# Approximate values from a learned model for known or invented materials (not calculations)

BaMgAsF [P4/nmm, tetragonal], H in an interstitial position (H_i), in the growth that favours it most; ML-r²SCAN with HSE06 band edges (remark: further charges may be stable); defect formation energy at mid-gap: 1.61 eV
Sr3Cd7Hg3B8S25 [Cmc21, orthorhombic], antisite S on the Cd sublattice (S_Cd), in the growth that favours it most; ML-r²SCAN+rVV10 with HSE06 band edges (remark: further charges may be stable); defect formation energy at mid-gap: 1.33 eV
K3InBi2 [Ibam], interstitial Mg; an ML model of the study of a defect (r²SCAN, against HSE06's band edges) (remark: further charges may be stable); E_f(defect) at EF = (EV + EC)/2 for the most favorable chemical potentials: 0.59 eV
InAlN3 [Cc], Dy on In's site, in the growth that favours it most; ML-r²SCAN+rVV10 with HSE06 band edges (remark: further charges may be stable); defect formation energy at mid-gap: 0.85 eV
Ba2AcZr3AsO8 [P4mm, tetragonal], H in an interstitial position (H_i); an ML model of the study of a defect (r²SCAN, against HSE06's band edges) (remark: further charges may be stable); E_f(defect) at EF = (EV + EC)/2 for the most favorable chemical potentials: 0.83 eV
zirconium tin oxide ZrSnO4 [Cmmm, orthorhombic], Zr interstitial (Zr_i), in the growth that favours it most; ML-r²SCAN with HSE06 band edges (remark: further charges may be stable); defect formation energy at mid-gap: 1.03 eV
La3CuSiS7 [P63, hexagonal], Si-site B (B_Si), in the growth that favours it most; ML-r²SCAN with HSE06 band edges (remark: further charges may be stable); defect formation energy at mid-gap: 0.07 eV
thorium titanium oxide ThTi3O8 [I-42m, tetragonal], Ga in an interstitial position (Ga_i); an ML model of the study of a defect (r²SCAN, against HSE06's band edges) (remark: further charges may be stable); E_f(defect) at EF = (EV + EC)/2 for the most favorable chemical potentials: -1.22 eV
NaAsF6 [R-3], Cl on F's site, in the growth that favours it most; ML-r²SCAN with HSE06 band edges (remark: further charges may be stable); defect formation energy at mid-gap: 0.62 eV
yttrium copper antimonide Y3Cu3Sb4 [I-43d, cubic], Sb-site Sn (Sn_Sb), in the growth that favours it most; ML-r²SCAN with HSE06 band edges (remark: further charges may be stable); defect formation energy at mid-gap: 0.62 eV
trigonal Mg3Sb2, Mg-site Dy (Dy_Mg), in the growth that favours it most; ML-r²SCAN+rVV10 with HSE06 band edges (remark: further charges may be stable); defect formation energy at mid-gap: 0.18 eV
Si [Fd-3m, cubic], B at a substitutional site (B_Si), in the growth that favours it most; ML-r²SCAN with HSE06 band edges (remark: further charges may be stable); defect formation energy at mid-gap: 0.82 eV
Cu2MgSiSe3S [Cm, monoclinic], S-site N (N_S), in the growth that favours it most; ML-r²SCAN with HSE06 band edges (remark: further charges may be stable); defect formation energy at mid-gap: 1.98 eV
Ag3TaO2S2 [Cmm2, orthorhombic], O monovacancy (V_O), in the growth that favours it most; ML-r²SCAN+rVV10 with HSE06 band edges (remark: further charges may be stable); defect formation energy at mid-gap: 2.36 eV
barium tantalum oxide BaTa6O16 [Amm2, orthorhombic], Ta-site Mo (Mo_Ta); an ML model of the study of a defect (r²SCAN, against HSE06's band edges) (remark: further charges may be stable); E_f(defect) at EF = (EV + EC)/2 for the most favorable chemical potentials: -0.02 eV
strontium zinc nitride Sr2ZnN2 [I4/mmm, tetragonal], Zn-site Li (Li_Zn), in the growth that favours it most; ML-r²SCAN with HSE06 band edges (remark: further charges may be stable); defect formation energy at mid-gap: 1.09 eV
Na2HfGe2O7 [P-1, triclinic], antisite Ge on the Hf sublattice (Ge_Hf), in the growth that favours it most; ML-r²SCAN with HSE06 band edges (remark: further charges may be stable); defect formation energy at mid-gap: 0.87 eV
TeSO4 [Cc, monoclinic], Te-site Sb (Sb_Te); an ML model of the study of a defect (r²SCAN, against HSE06's band edges, with one trapped carrier's self-interaction removed) (remark: further charges may be stable); E_f(defect) at EF = (EV + EC)/2 for the most favorable chemical potentials: 0.23 eV
ordered In0.75Al0.25Sb [P-43m, cubic], H in an interstitial position (H_i), in the growth that favours it most; ML-r²SCAN+rVV10 with HSE06 band edges (remark: further charges may be stable); defect formation energy at mid-gap: 1.87 eV
Te2SO7 [Pmn21, orthorhombic], Te-site Nb (Nb_Te), in the growth that favours it most; ML-r²SCAN+rVV10 with HSE06 band edges (remark: further charges may be stable); defect formation energy at mid-gap: 1.40 eV
ordered CuInTe1.5S0.5 [C2, monoclinic], Te-site Br (Br_Te), in the growth that favours it most; ML-r²SCAN+rVV10 with HSE06 band edges (remark: further charges may be stable); defect formation energy at mid-gap: 0.67 eV
Zn2GaPN4 [I-4, tetragonal], H in an interstitial position (H_i), in the growth that favours it most; ML-r²SCAN with HSE06 band edges (remark: further charges may be stable); defect formation energy at mid-gap: 1.73 eV
C7H8AgN3O4 [P-1, triclinic], O-site F (F_O), in the growth that favours it most; ML-r²SCAN with HSE06 band edges (remark: further charges may be stable); defect formation energy at mid-gap: 1.16 eV
Ba2GaGeN [P21/m, monoclinic], N-site C (C_N), in the growth that favours it most; ML-r²SCAN+rVV10 with HSE06 band edges (remark: further charges may be stable); defect formation energy at mid-gap: 2.51 eV
Na3La2YS6 [C2/m], S vacancy, in the growth that favours it most; ML-r²SCAN with HSE06 band edges (remark: further charges may be stable); defect formation energy at mid-gap: -0.26 eV
anhydrite III (CaSO4) [P6222, hexagonal], O-site Cl (Cl_O), in the growth that favours it most; ML-r²SCAN with HSE06 band edges (remark: further charges may be stable); defect formation energy at mid-gap: 2.41 eV
TiGe2O6 [Pmn21], Ti on Ge's site, in the growth that favours it most; ML-r²SCAN with HSE06 band edges (remark: further charges may be stable); defect formation energy at mid-gap: 0.03 eV
CdInPSe [R3m], interstitial Cd, in the growth that favours it most; ML-r²SCAN with HSE06 band edges (remark: further charges may be stable); defect formation energy at mid-gap: 1.10 eV
Cu2CdGeSe2S2 [Fmm2, orthorhombic], Cd-site Tm (Tm_Cd), in the growth that favours it most; ML-r²SCAN with HSE06 band edges (remark: further charges may be stable); defect formation energy at mid-gap: 1.23 eV
SiP [Cmc21], Se on P's site, in the growth that favours it most; ML-r²SCAN+rVV10 with HSE06 band edges (remark: further charges may be stable); defect formation energy at mid-gap: 0.86 eV
ThNI [P4/nmm, tetragonal], N-site Si (Si_N), in the growth that favours it most; ML-r²SCAN+rVV10 with HSE06 band edges (remark: further charges may be stable); defect formation energy at mid-gap: 3.40 eV